Machine-learning estimates for real and hypothetical materials (not simulated directly)

Calculations on WB(001) on a ScAl3(111) substrate with ML-r2SCAN+rVV10 yield a Φ(film) − Φ(substrate) of 0.30 eV.
Calculations on ThNi2(10-11) on an AlB2-type YSi2(10-10) substrate with ML-r2SCAN+rVV10 yield a Φ(film) − Φ(substrate) of -1.21 eV.
Calculations on Hf(0001) on a SrSn(010) substrate with ML-r2SCAN+rVV10 yield a Φ(film) − Φ(substrate) of 2.53 eV.
With ML-r2SCAN+rVV10, we obtain for PdTe2(0001) on an Ir(100) substrate a Φ(film) − Φ(substrate) of -0.89 eV.